Task: estimate the ML-r2SCAN meta-GGA result for KH<sub>2</sub>AsO<sub>4</sub>·H<sub>2</sub>O [Pna2<sub>1</sub>].
Answer: optical dielectric constant 2.33

Q: What does ML-r2SCAN+U and HSE06 give for NiCu<sub>2</sub>TeO<sub>6</sub> [Ibca]?
A: The optical dielectric constant is 4.46.

Task: estimate the ML-HSE06 hybrid DFT result for BeMg<sub>3</sub>O<sub>4</sub> [Pmmm].
Answer: optical dielectric constant 2.97

Task: estimate the ML-r2SCAN meta-GGA result for Sn<sub>3</sub>ZnSr<sub>6</sub>Ge<sub>2</sub>Se<sub>12</sub> [Cm].
Answer: ε<sub>∞</sub> (r2SCAN) 8.5

Q: What does ML-r2SCAN meta-GGA give for Ga<sub>2</sub>CdBN<sub>5</sub>O<sub>18</sub> [P-4]?
A: The optical dielectric constant is 2.46.

Task: estimate the ML-r2SCAN+U result for K<sub>2</sub>NiF<sub>6</sub> (potassium hexafluoronickelate(IV)) [Fm-3m].
Answer: optical dielectric constant 2.27

Q: What does ML-HSE06 hybrid DFT give for ordered KYTe<sub>0.5</sub>S<sub>1.5</sub> [I422]?
A: The optical dielectric constant is 4.92.

Task: estimate the ML-r2SCAN meta-GGA result for TiNaKO<sub>3</sub> [Ibca].
Answer: ε<sub>∞</sub> (r2SCAN) 3.13

Task: estimate the ML-r2SCAN+rVV10 and HSE06 result for TlRb<sub>3</sub>S<sub>3</sub> [C2/m].
Answer: optical dielectric constant 3.62

Q: What does ML-HSE06 hybrid DFT give for Zr<sub>2</sub>HfBa<sub>3</sub>O<sub>9</sub> [P-3m1]?
A: The optical dielectric constant is 4.17.

Q: What does ML-HSE06 hybrid DFT give for Sr<sub>8</sub>V<sub>3</sub>H<sub>8</sub>PdO<sub>20</sub> [I-42d]?
A: The optical dielectric constant is 3.38.

Q: What does ML-HSE06 hybrid DFT give for AuLaBaO<sub>3</sub> [Cmcm]?
A: The optical dielectric constant is 4.23.